Rough figures, taken from calculations and perturbed at random

monoclinic hafnium oxide, defect pair of a Zr-on-Hf substitution and a Mg-on-Hf substitution (Zr_Hf–Mg_Hf); approximate DFT-HSE06 (remark: the host may rearrange around Mg_Hf–Zr_Hf(+1); a lower state of Mg_Hf–Zr_Hf(+1) may be missing); transition level above valence band (+1/0): 1.23 eV